Properties predicted by machine learning for materials that may not exist (not simulated directly)

crystal  symmetry  functional  maximum plasma frequency [eV]
Ba2TmCu4O8  Cmmm  ML-r²SCAN  3.90
monoclinic Mn2Ga4Ni3Ag3  #15  ML-r²SCAN  4.86
orthorhombic Cs4Hg2GePt  #66  ML-r²SCAN  1.79
tetragonal SrCa2P4  #139  ML-r²SCAN  4.40
hexagonal FeIr3  #187  ML-r²SCAN  6.80
rhombohedral Y2Li16Au  #160  ML-r²SCAN  3.17
tetragonal Ag10Ge4Pt7Au  #123  ML-r²SCAN  5.61
trigonal Ca2Pt3PdGa4  #156  ML-r²SCAN  5.35
orthorhombic Sn4N2S  #74  ML-r2SCAN+rVV10  1.95
ZrPdGe  P-62m  ML-r²SCAN  2.01
tetragonal Sr4Al14AgPd  #139  ML-r²SCAN  4.22
triclinic Y3Sc3V8Ga3Pd8Pt3  #1  ML-r²SCAN  1.99
Mg4IrPt2  R-3m  ML-r²SCAN  4.94
orthorhombic Sc3Au4Ga4  #71  ML-r²SCAN  4.93
monoclinic Ba4SbN  #12  ML-r2SCAN+rVV10  1.71
rhombohedral Cs4Pt2Cu  #166  ML-r²SCAN  2.32